Ca2YSb2 [P4/mbm] by ML-r²SCAN+rVV10 => cohesive energy including spin-orbit coupling 4.00 eV atom⁻¹
InSb3Se6 [P2_1/m, monoclinic] by ML-r²SCAN+rVV10 => cohesive energy including spin-orbit coupling 3.00 eV atom⁻¹
Ba4PAsO [Cmcm, orthorhombic] by ML-r²SCAN+rVV10 => cohesive energy including spin-orbit coupling 4.38 eV atom⁻¹
KNiO3 [Pnma] by ML-r2SCAN => cohesive energy including spin-orbit coupling 3.84 eV atom⁻¹